Within an ML model of a learned potential, Si-Al-O-N glass (cation ratio Si:Al = 77:23, N/(N+O) = 0.09) is found to have a density (d) of 2.38 g/cm3.

A substitutional Sc impurity at the Sr site (Sc_Sr) in monoclinic Sr₃RuO₅ [C2/c] was studied in ML-r²SCAN with HSE06 band edges (remark: further charges may be stable), where its (0/-) defect level above the top of the valence band equals 1.99 eV.

hexagonal CaLa₄Ti₃S₁₃ [P6₃] was studied in ML-DFT-r2SCAN, where its average LTC at 300 K excluding isotope scattering, from r2SCAN Boltzmann transport calculations equals 1.10 W/mK.

a cubic Ba₂Sr₂Li₃In₈Rh₅(221) slab [Fm3̄m] was studied in ML-DFT-r2SCAN, where its work function φ equals 3.00 eV.

a triclinic Sc₃Se₅(1̄11) slab [P1̄] (from the bulk band edges) was studied in ML-DFT-HSE06, where its ionization potential (IP) equals 5.92 eV.

Within ML-DFT-r2SCAN, monoclinic LaMn₃Co₄Ge₅ [P2/m] is found to have a predicted electronic band gap of 0.00 eV.

an orthorhombic KAl(BH₄)₄(100) slab [Fddd] was studied in ML-DFT-r2SCAN, where its ionization potential (IP) equals 7.84 eV.

monoclinic MnFe₂AlGe [C2/m] was studied in ML-DFT-r2SCAN, where its formation energy equals -0.11 eV atom⁻¹.